A fitted model's guesses for possibly hypothetical materials

compound	symmetry	system	method	remark	result
LaFeN2(110) surface	I-42d, No. 122	-	ML-r²SCAN	-	surface energy γ 1.20 J/m2
Sr3NiNb2O9 (strontium nickel niobate)	P-3m1, No. 164	(01-12) slab	ML-r²SCAN	-	VBM depth below vacuum 5.30 eV
Ag4P3S4	P-1, No. 2	-	ML-r²SCAN	-	hole effective mass 1.27 mₑ
LiGe3AsTe5	R3m, No. 160	neutral Te vacancy (V(Te)), Te-rich	ML-r²SCAN+rVV10	-	formation enthalpy 1.14 eV
LiLaYb4Ga2As6	R-3m	-	ML-r²SCAN	-	bulk modulus 59 GPa
monolayer GaTe on RhTe2	-	-	ML-r²SCAN+rVV10 with HSE06 band edges	this method failed a lab check	Schottky barrier height for electrons 1.07 eV
Mg2RhGe2(40-1) surface	C2/m, No. 12	-	ML-r²SCAN	-	electron work function 3.94 eV
KRbPuCl6	P-31c, No. 163	-	ML-r²SCAN+rVV10	-	hole effective mass 19.0 mₑ
P21/m TaS3(10-2) on Fm-3m LaP(100)	-	-	ML-r²SCAN+rVV10	this method failed a lab check	work of interfacial separation 0.56 J/m2
NaYS2(10-14) [R-3m]/ZnAs2(100) [P21/c] junction	-	-	ML-r²SCAN+rVV10 with HSE06 band edges	-	valence band step from ZnAs2 to NaYS2 -2.07 eV
PtSbSe	P213	-	ML-r²SCAN	without LO-TO splitting	ω_max(Γ) 188 cm⁻¹
AlAs0.375Sb0.625/GaAs on In0.5Ga0.5As(001)	-	-	ML-HSE06 + SOC	this method failed a lab check	valence band step from GaAs to AlAs0.375Sb0.625 -0.02 eV
KNaAgSbS4	I-4, No. 82	-	ML-r²SCAN	-	hole effective mass 0.99 mₑ
monolayer MoSe2 on Y(10-10)	-	-	ML-r²SCAN+rVV10	-	W_ad (unrelaxed) 2.23 J/m2
Pn-3m Ag2O(110) on Pnma Bi2S3(100)	-	-	ML-r²SCAN+rVV10 with HSE06 band edges	-	valence band step from Bi2S3 to Ag2O 0.71 eV
TeO3	Pm-3m	-	ML-r²SCAN+U	-	formation energy -0.88 eV atom⁻¹